The numbers that follow are not calculations or measurements: all are machine-learned estimates of what the specified method would give. Some random noise has been added.

The entry for the first-neighbour pair formed by an interstitial vanadium atom and the Cr_i defect in GeO2 (P42/mnm) records the ML-predicted HSE06 defect-pair binding energy (all species neutral, positive for attraction) as 0.92 eV.
ML-predicted HSE06 | the nearest-neighbour pair of the O monovacancy and an extra Co atom between lattice sites in Hf0.5Zr0.5O2 in hafnia's polar orthorhombic form, with Hf and Zr in alternate (001) planes | pair dissociation energy (energy needed to split the neutral pair into isolated neutral defects) | 1.31 eV
Result for substitutional Te on the O site as a nearest neighbour of the Sn-on-Mg substitution in rock-salt MgO, ML-predicted HSE06 level, complex binding energy (sum of the two neutral formation energies minus that of the neutral pair): -0.6 eV.
Q: What is the ML-predicted HSE06 complex binding energy (sum of the two neutral formation energies minus that of the neutral pair) for the N_i defect with Ca substituting for Al as its nearest neighbour in zinc-blende AlAs? A: 0.53 eV.
We consider the first-neighbour pair formed by Mg at a site normally held by Ga and interstitial Na in zinc-blende GaAs, for which the ML-predicted HSE06 association energy (energy released on pairing, with all species neutral) is 1.7 eV.
Our ML-predicted HSE06 estimate of the neutral-pair binding energy (positive when the pair is more stable than its separate neutral parts) for a pair of adjacent defects in bulk hexagonal BN comprising an interstitial Li atom and substitutional Be on the B site is about 5.0 eV.
The short answer is that the ML-predicted HSE06 complex binding energy (sum of the two neutral formation energies minus that of the neutral pair) for interstitial Co in the first coordination shell of an extra N atom between lattice sites in zinc-blende AlAs is 2.4 eV.
ML-predicted HSE06 defect-pair binding energy for TiO2 (I41/amd) containing Bi occupying one O site and P substituting for O as nearest neighbours (remark: all defects neutral): about 1.50 eV.
According to ML-predicted HSE06, the pair dissociation energy (energy needed to split the neutral pair into isolated neutral defects) for substitutional S on the Mo site paired with the Mo vacancy at nearest-neighbour distance in monolayer MoTe2 equals 1.0 eV.
Property: binding energy; system: an added H atom on top of the layer directly beside Al occupying one Mo site in monolayer MoS2 (remark: all defects neutral); ML-predicted HSE06 value: 1.66 eV.
